# Predictions of a model fitted to DFT for possibly hypothetical materials (not calculations)

When a (101)-oriented MoPbO$_4$ surface [I4$_1$/amd] (from the bulk band edges) is calculated with ML-DFT-r2SCAN, the valence band maximum below the vacuum level is 6.12 eV.